Within ML-r2SCAN+rVV10, Li6Tc3P4Cl26 (P222_1) is found to have a bulk modulus B_0 of 13.9 GPa.
Within ML-r2SCAN, ZrTaSb (Pnma) is found to have a bulk modulus B_0 of 148 GPa.
Within ML-r2SCAN, CuMgZn2Te4 (I-42m) is found to have a bulk modulus B_0 of 47.3 GPa.
Within ML-r2SCAN, LaThSbTe (P4/nmm) is found to have a bulk modulus B_0 of 68 GPa.
GaGe2 (Pma2) was studied in ML-r2SCAN, where its bulk modulus B_0 equals 64 GPa.
Ca2CoPt3Si4 (P-4m2) was studied in ML-r2SCAN, where its bulk modulus B_0 equals 132 GPa.
TbZnRh (P-62m) was studied in ML-r2SCAN, where its bulk modulus B_0 equals 109 GPa.
Within ML-r2SCAN+rVV10, Ba2As2S5 (Pca2_1) is found to have a bulk modulus B_0 of 33.0 GPa.
Within ML-r2SCAN, ScNi4As2 (P4_2/mnm) is found to have a bulk modulus B_0 of 171 GPa.
Within ML-r2SCAN, SrLaAl (Cmcm) is found to have a bulk modulus B_0 of 23.4 GPa.
Y4Ru7V6 (Im-3m) was studied in ML-r2SCAN, where its bulk modulus B_0 equals 153 GPa.
Within ML-r2SCAN, Mg2AuZnGe2 (Pmm2) is found to have a bulk modulus B_0 of 74 GPa.
Within ML-r2SCAN, La3AlTe6 (Cmc2_1) is found to have a bulk modulus B_0 of 38.5 GPa.
Within ML-r2SCAN, KZnScS3 (Cmcm) is found to have a bulk modulus B_0 of 34.7 GPa.
Within ML-r2SCAN+rVV10, NaC5AsO (R3m) is found to have a bulk modulus B_0 of 72 GPa.
AgCoSb (F-43m) was studied in ML-r2SCAN+rVV10, where its bulk modulus B_0 equals 96 GPa.